Surrogate-model predictions

* monoclinic hafnia, nitrogen-nitrogen pair (Nᵢ–N_O): ML-estimated DFT-HSE06 (remark: shallow levels aren't counted) (4+/2+) CTL above the VBM 1.02 eV